Surrogate-model predictions

{"compound": "SiC", "space_group": "F-43m", "system": "migration of interstitial Mn, 3C, charge 0", "method": "surrogate r2SCAN", "diffusion barrier [eV]": 2.38}